Estimates, from a fitted model

# ML-estimated compression modulus [GPa]; ML-estimated enthalpy of formation from the elements [eV/atom]; ML-estimated Debye temperature [kelvins]; ML-estimated melting point [K]; ML-estimated volume per atom V₀ [Å³]
ZrTa: 128 -0.04 160 2161 20.5
MgRhN: 161 -0.41 450 1530 12.17
Cr2O: 190 -1.09 540 1877 10.61
BaMg(SiS3)2: 36.6 -1.42 280 1259 23.1
Al0.17Y1.83O3: 152 -3.89 510 2457 14.38
Nb0.2Mo0.8B2: 279 -0.47 750 2603 8.70
RhSF: 68 -1.14 310 1226 14.85
GaSb0.9As0.1: 58 -0.23 280 974 27.9
Cr3Br0.196Cl0.784O0.05: 84 -0.39 350 1429 15.16
Cd2Os2P7: 131 -0.36 380 1433 17.03
tetragonal CsErBr4 (I4_1/a): 13.2 -2.18 120 961 37.5
K1.24Cs0.76MgC2O6: 46.9 -2.16 350 1014 13.60
Sr3Tl4Zn3O12: 118 -1.71 300 1434 13.94
CsAlGeO4: 46.1 -2.62 330 1519 17.23
ZrAsS: 114 -1.38 390 1741 18.64
Mg2BS: 73 -0.80 520 1411 15.69
Hf3Ta0.95Ti0.05Fe8: 187 -0.26 380 2011 14.04
Pb0.94Hg0.06Te: 41.4 -0.35 170 1135 33.1
sodium antimonite (NaSbO2): 35.7 -1.68 290 951 15.88
GeRuCl: 110 -0.63 390 1213 17.36
tetragonal ErSbO4 (I4_1/amd): 152 -2.68 400 2112 13.09
Lu3Hf3Si8: 121 -0.76 380 2046 17.82
Mg2AuO3Cl: 61 -1.80 310 1353 14.94
HgPd3Se4: 95 -0.33 190 1076 20.0
TbGaO3: 188 -3.12 510 2063 11.34
Al2.01SiO5.02F0.98H0.43: 158 -3.30 810 1625 9.43
Cd0.5982Mn0.3988Se: 50 -0.74 190 1393 26.5
Mg0.85Mn0.15Cr2O4: 196 -2.60 630 2484 10.38
Sr2CaCu2B2O8: 96 -2.53 440 1680 12.04
NaSr3AsCl3F9: 43.5 -3.11 280 882 17.13
Fe(PS2)2: 30.3 -0.36 280 868 19.85
hexagonal Ti3Si0.26Ge0.74C2 (P6_3/mmc): 180 -0.90 730 2473 12.19